Crystal	Functional	Remark	E$_c$ − E$_F$ at the interface [eV]
TaNi$_3$ on ZnO (10-10)	ML-r²SCAN with HSE06 band edges	this method failed a lab check	-0.13
HfNi2Si2 on InAlAs2(110)	ML-r²SCAN with HSE06 band edges	this method failed a lab check	0.51
PtCoO$_2$ on ZnO (000-1)	ML-r²SCAN with HSE06 band edges	this method failed a lab check	1.86
PdAs$_2$ on Si (110)	ML-r²SCAN with HSE06 band edges	this method failed a lab check	0.60